Estimates for ideal, clean interfaces

cubic PbS(111) covered by rhombohedral Ca2PI(0001) by ML-estimated r2SCAN+rVV10 → work of separation 0.32 J/m²
Sc(0001)–HfO2(210) (polar orthorhombic hafnia structure) interface by ML-estimated r2SCAN+rVV10 (remark: this method failed a lab check: a work of adhesion's change between two substrates) → work of separation 2.17 J/m²